In place of calculations or measurements, all entries below give a machine-learned model's estimate of what the named method would yield. Some random noise has been added.

Based on ML-r2SCAN, the best-site segregation energy (interface minus semiconductor interior) for the VSi2/SiGe(001) heterointerface hosting a single Se atom replacing Si (remark: an idealized interface) is estimated at -2.2 eV.
As for the vacancy-dopant cluster SiS2V in germanium (remark: all defects neutral), the cumulative binding energy with ML-HSE06 comes out at 4.35 eV.
If you need the pair binding energy for the nearest-neighbour pair of one Li atom in an interstitial position and Al at an interstitial site in cubic BN (remark: all defects neutral), ML-HSE06 gives 1.50 eV.
If ML-HSE06 is used for a substitutional Hf atom paired with N on a host lattice site at nearest-neighbour distance in C (remark: all defects neutral), the resulting defect-defect binding energy is 2.6 eV.
With ML-HSE06, the neutral binding energy (referenced to the two isolated neutral defects, positive if pairing is favoured) for the first-neighbour pair formed by substitutional O on the S site and a single P atom replacing S in monolayer MoS2 is about 0.1 eV.
For a defect pair in CdTe with substitutional Be on the Cd site next to Cl at a site normally held by Te, the neutral-state binding energy at the ML-HSE06 level of theory is 0.1 eV.
Entry for the Ni_In substitutional defect next to one Zr atom in an interstitial position in zinc-blende InP: ML-HSE06 defect-pair binding energy (all species neutral, positive for attraction) = 1.87 eV.
In the case of AgMg(110)/ZnTiO3(0001) (ilmenite structure) with F at a dose of 1.1e15 cm^-2 between film and substrate (remark: this method failed a lab check: a work of adhesion's change between two substrates), the relaxed separation work (lower of the values for leaving the impurity on the film or on the substrate) from ML-r2SCAN+rVV10 is 1.04 J/m².
Modelling substitutional C at the interface that Si(001) forms with amorphous Ba0.8La0.2O1.1 (remark: an idealized interface; a learned potential made the glass) with ML-r2SCAN, one finds that the segregation energy (negative when the best interface site is more stable than a site inside the semiconductor) is about -1.57 eV.
Modelling the first-neighbour pair formed by a single Pt atom replacing N and a vacancy left by a missing N atom in orthorhombic Si2N2O with ML-HSE06, one finds that the binding energy (drop in energy from two distant neutral defects to one neutral pair) is 1.7 eV.
ML-r2SCAN+rVV10 work of separation after relaxation for an interface holding F at an areal density of 11.7 nm^-2 between Al(111) and MgB-ended MgB2(10-14) (aluminium diboride structure) (remark: this method has passed no lab check, and failed one on pairs that react): 0.69 J/m2.
If you need the film-substrate work of separation (including relaxation, with the impurity remaining on the surface where it is more stable) for the Os(0001)-on-Nb2O5(111) (B-type pentoxide structure) interface carrying F at an areal density of 6.0 nm^-2 (remark: not checked against measurements), ML-r2SCAN gives about 1.15 J/m².
Going by ML-r2SCAN+rVV10, the relaxed work of adhesion for fluorite-type ThO2(111) coated with NiAl(110), with a sheet density of 5.3e14 Mg atoms per cm² at the boundary (remark: this method failed a lab check: a work of adhesion's change between two substrates) should be about 1.2 J/m2.
For C on a host lattice site at an interface site in the TiGe2 (C54)/SiGe(001) stack (remark: an idealized interface), the best-site segregation energy (interface minus semiconductor interior) at the ML-r2SCAN level of theory is -0.85 eV.
For the best-site segregation energy (interface minus semiconductor interior) for Se on a host lattice site at the interface of Tl on SiGe(110) (remark: an idealized interface), the ML-r2SCAN value is -2.8 eV.
Here the binding energy (cost of moving the two defects far apart, all species neutral) for the first-neighbour pair formed by Na occupying one Mo site and a single W adatom in monolayer MoSe2 is given by ML-HSE06 as 5.9 eV.
ML-HSE06 binding energy (neutral pair relative to its separate neutral parts, positive if bound) for the first-neighbour pair formed by a substitutional Re atom and Na on a host lattice site in Si (Fd-3m): about 1.7 eV.
Within the ML-HSE06 approximation, the binding energy (energy released when two neutral defects form a neutral pair) for monolayer MoTe2 with the La_Te substitutional defect sitting right next to one Cu atom adsorbed on the sheet takes the value 1.40 eV.
